Task: estimate the ML-r2SCAN+rVV10 result for PbFCl-type NdSF(001) with a hexagonal molybdenum disulfide (0001) overlayer (remark: this method failed a lab check).
Answer: interface separation energy 0.3 J/m²

Task: estimate the ML-r2SCAN+rVV10 result for hexagonal GeS2 in P63mc, no. 186.
Answer: average electron effective mass 0.4 mₑ

Task: estimate the ML-r²SCAN result for SiO2/HfO2 (amorphous, oxide dipole layer with Sr/Ta = 50/50) (remark: a learned potential made the glass; this method failed a lab check; the HfO2 is largely crystalline).
Answer: ΔV_th -0.64 V

Q: What does an ML model of a dielectric-dependent hybrid with spin–orbit coupling give for the β-(AlxIn1−x)2O3 (x = 0.75)/β-(AlxGa1−x)2O3 (x = 0.375) heterojunction, coherently strained to (001)-oriented β-Sc2O3 (remark: this method failed a lab check)?
A: The CBM of the second layer relative to the first layer is -0.2 eV.

Task: estimate the ML-r2SCAN+rVV10 result for monoclinic AlVS4 in C2, no. 5.
Answer: average electron effective mass 2.6 mₑ

Q: What does ML-DD-RSH-CAM with spin-orbit coupling give for tetragonal CuAuGa2S4 in I-4, no. 82?
A: The predicted band gap is 2.2 eV.

Task: estimate the ML-HSE06 result for monoclinic Ba8Mn4PtSi7O4S24 in Cm, no. 8.
Answer: predicted band gap 2.7 eV

Q: What does ML-r²SCAN give for nickel disilicide/3C-SiC(001)?
A: The specific interfacial energy is 1.6 J/m².

Task: estimate the ML-r2SCAN with HSE06 band edges result for TiCu/SiGe(001) (remark: this method failed a lab check).
Answer: Schottky barrier height for electrons 0.5 eV

Task: estimate the ML-r2SCAN+U result for rhombohedral CsCuO2 in R-3, no. 148.
Answer: compression modulus 28 GPa

Q: What does ML-r2SCAN+rVV10 with HSE06 band edges give for R-3m Sb2Te2Se(0001) on P-3m1 Pr2O3(0001), fit 3 (remark: 4f levels left out)?
A: The VBM of the film relative to the substrate is 1.8 eV.

Q: What does ML-r2SCAN and r2SCAN+rVV10 give for orthorhombic Rb2As2P in Fmmm, no. 69?
A: The static ε_r is 8.